Estimates, from a fitted model

For each compound: ML-estimated lattice constant c [ångströms]; ML-estimated volume per atom [Å³]; ML-estimated coefficient of linear thermal expansion [10⁻⁶/K]
AuAl3P2Te2 (P-4m2), 11.16, 24, 6.6
Cs1 K2 S8 Sc1 V2 (P3̄m1, no. 164), 9.74, 27, 24
V₂P₀.₈Se₀.₂Ir (P6₃/mmc, no. 194), 6.86, 13.5, 9
Cu1 O1 P1 Pr1 (R3̄m, no. 166), 14.25, 16.2, 13
YPd2Sb2 (P4/nmm), 10.48, 21, 15
Mg1 Sm1 Sn1 (P6̄2m, no. 189), 5.28, 26, 15
Ag1 Al1 Hg2 Te4 (I4̄2m, no. 121), 12.09, 31, 6.1
MnSe₀.₄S₀.₆ (P6₃/mmc, no. 194), 9.09, 19.2, 13
Zr3Ge (P42/n), 5.36, 21, 9
CaRu₂Si₀.₀₄P₁.₉₆ (I4/mmm, no. 139), 9.87, 15.9, 12
As2 Se6 Sn1 (R3, no. 146), 11.13, 26, 18
Li0.9Rb0.1MnAs (P4/nmm), 7.19, 19.3, 19
Zr(NiGe)6 (P6/mmm), 7.74, 13.5, 12
TlBr₀.₀₄Cl₁.₉₆ (I4₁/a, no. 88), 14.43, 31, 30
B2 Co1 Mn4 Si1 (I4/mcm, no. 140), 9.59, 10.1, 11
Li2 Mg2 Sn2 Sr1 (R3̄m, no. 166), 20.43, 25, 21
CaGa2Pt2 (I4/mmm), 10.22, 18.5, 13
Ba2 Co10 Er1 (I4/mmm, no. 139), 9.08, 16.2, 12
Cl2 H8 O8 V3 (P4bm, no. 100), 6.16, 10.7, 17
Mg0.01Cd0.99Se (P63mc), 7.93, 28, 3.6
NdO0.92F0.08BiS2 (P4/nmm), 13.25, 22, 14
H3 Nd1 O6 Si3 (R3m, no. 160), 12.09, 13.1, 12
Al₂.₇Ge₀.₃Ni₂ (P3̄m1, no. 164), 5.91, 13.6, 11
Ba3 Si4 Ta6 Te23 (P6̄2m, no. 189), 7.53, 31, 14
Au1 Na1 S1 (P6₃/mmc, no. 194), 8.38, 22, 29
CaCo₂As₁.₉Sb₀.₁ (I4/mmm, no. 139), 10.94, 16.6, 15
Sr2Bi2Fe3O2 (I4/mmm), 17.84, 19.6, 17
Pb₂Sc₀.₆₈Nb₁.₃₂O₆ (R3m, no. 160), 10.94, 13.7, 6.6
As1 Nd1 Ni1 (I4₁md, no. 109), 9.29, 19.4, 13
Cd1 H2 (I4/mmm, no. 139), 5.24, 12.2, 26
Cs₃Sb₂Br₂.₉I₆.₁ (P3̄m1, no. 164), 10.02, 43, 35
RbBeP (P4/nmm), 8.49, 23, 19